Predictions of a model fitted to DFT (not first-principles results).

Within ML-r²SCAN+U, ZnTaP2O7 in P21/c is found to have a mean sound speed of 3.3 km/s. the sodium neptunium thorium oxide NaNpThO6 in P-31c was studied in ML-r²SCAN shifted to the HSE06 gap, where its refractive index at 589 nm equals 2.1. Within ML-r²SCAN with spin–orbit coupling, KLi2AgO2 in Pnnm is found to have a valence spin splitting of 0.0 meV. Within ML-HSE06 with spin–orbit coupling, the InAs0.1875P0.4375Sb0.375/In0.4375Al0.4375Ga0.125As heterojunction grown on GaSb(001) is found to have a predicted first layer's gap of 0.35 eV. Within ML-r²SCAN+rVV10, the indium bismuth arsenide In2Bi3As6 in P21 is found to have a reflectance (450 nm) of 57 %. In (001) (I4/mmm)/AlSb (100) (F-43m), lattice match 2 was studied in ML-r²SCAN+rVV10, where its shortest distance across equals 2.8 Å. Within ML-r²SCAN, InTlZnF6 in P-31c is found to have a distance to the next valence band of 0.26 eV. the Ti-Ca-Bi compound Ti6CaBi2 in P-62m was studied in ML-r²SCAN, where its Young's modulus equals 95 GPa. Within ML-r²SCAN, Mn3H in I-4m2 is found to have a lead of parallel spins over the best other order of -209 meV per magnetic atom. the praseodymium nickel boride Pr2Ni5B4 in Fmmm was studied in ML-r²SCAN, where its reflectance (450 nm) equals 43 %. Rb6Ba2SrCr4S2O24 in P-1 was studied in ML-r²SCAN shifted to the HSE06 gap, where its refractive index at long wavelengths equals 1.8. ordered Ba0.125Ca0.875AgAs0.5P0.5 in P-1 was studied in ML-r²SCAN+rVV10 shifted to the HSE06 gap, where its refractive index at 589 nm equals 4.1. the bismuth thallium oxide Bi3TlO6 in R-3 was studied in ML-GW (G0W0@r²SCAN), where its predicted least direct gap with spin-orbit coupling equals 3.0 eV. BiGaTeS in Cc (T = 300 K) was studied in ML-r²SCAN, where its lattice thermal conductivity in 100 nm grains equals 1.1 W/(m K). the holmium copper oxide HoCuO2 in P21/c was studied in ML-r²SCAN, where its distance to the next conduction band equals 0.9 eV. Within ML-r²SCAN, the Ti-Pd-Cu compound TiPd3Cu in P-1 is found to have a density of 10 g/cm³. Zr16Cu12PdPt3 in R-3m was studied in ML-r²SCAN, where its wavelength (dip in reflectance) equals 415 nm. Within ML-r²SCAN with spin–orbit coupling, Be4Zn9Hg3Se16 in P-43m is found to have a r2SCAN gap with the coupling of 1.5 eV. the Ta-Co-Ni compound TaCo4Ni2 in I4/mmm was studied in ML-r²SCAN, where its lowest plasmon equals 15 eV. Within ML-HSE, Ba4Sr2RuC2O12 in P2221 is found to have a reflectance below the gap of 0.09. Within ML-r²SCAN, the Y-Pd-Ru-Rh compound Y4Pd7Ru5Rh in R3m is found to have a cohesive energy with spin-orbit coupling of 5.2 eV/atom. SrCrSi in P4/nmm was studied in ML-r²SCAN, where its width of hyperbolic range equals 0.00 eV. Within ML-r²SCAN, Y2AuAl8 in P4/mmm is found to have a least unscreened plasma energy over polarisations of 3.1 eV. P2O3 (phosphorus trioxide) in P21/c was studied in ML-r²SCAN+rVV10, where its vibrational free energy (200 K) equals 76 meV/atom.